Properties predicted by machine learning for known or invented materials (not calculations)

[ML-DFT (r2SCAN)] Br in the Cu matrix (T = 850 K): free energy of segregation to grain boundaries = -1.10 eV
[ML-DFT (r2SCAN)] N in Cu at 700 K: free energy of segregation to grain boundaries = -0.59 eV